Estimates, from a fitted model

ML-estimated band gap [eV]
ScAgPtS₄ is 1.1
Gd2ZnS4 is 2.9
LiEuO₂ is 3.5
RbSm9(Zn2Se9)2 is 2.0
AsLi₄BO₂ is 3.2
Y₂SiSe₅ is 1.9
ZrNbN3 is 1.6
PrDySSeO is 2.4
NaZnFeSnAs₃ is 0.63
Pb₀.₉Pt₀.₁I₂ is 1.9
AlIn₄Cl₄ is 2.1
K₃Gd₂Bi₂O₄F₇ is 4.0
NbH4ClO4 is 4.2
CsCF3SO3 is 7.4
Ba₂InTaSe₆ is 1.4
RbSm₀.₆Dy₁.₄Ag₃Te₅ is 1.1
Cd₀.₇₂Hg₀.₂₈Se is 1.0
Cs₀.₉₃Mo₂.₄Hf₀.₆Se₃ is 0.79
CsZn₂Sb₇F₃₄ is 5.0
NdGe₀.₀₄C₅.₉₆N₉ is 4.3
Al₀.₁₂Ga₀.₈₈CuTe₂ is 1.4
SiIrSb is 1.0
CrN2 is 1.0
Cu₀.₆Ni₀.₄BH₄ClO₄ is 3.3
CuO₀.₃N₁.₇Zr₂S₂ is 1.6
Cs3Ga3Ge7Se20 is 2.3
Ga₁.₉₉Cu₀.₀₁Te₂.₉₉ is 1.1
Y0.95Yb0.05MoN3 (P21/m) is 1.7
RbLiSmNbO₅ is 4.4
Nd₃Ge₂ISe₈ is 1.7
CsSb5S8 is 1.8
Ca₂AlGeN (P2₁/m) is 0.63